BaSrMg18Ag4 (P6/mmm) | ML-r2SCAN meta-GGA | reflectance at 633 nm 77.2 %
YTi4Ir5 (P4/mmm) | ML-r2SCAN meta-GGA | total DOS at the Fermi energy 0.72 per eV per atom
Hf(RuN2)2 (Pbcn) | ML-r2SCAN meta-GGA | predicted smallest direct gap 0.41 eV
V4Fe2SiN (P-3m1) | ML-r2SCAN meta-GGA | interband part of Im ε(ω) at a photon energy of 0.5 eV 71